Estimates from a network trained on simulations (not calculations):

When a vanadium-for-Sr substitution in Sr2SiO4 [No. 14] is calculated with ML-r²SCAN with HSE06 band edges (remark: further charges may be stable), the trap depth Ec − Et (+/0) is 3.08 eV.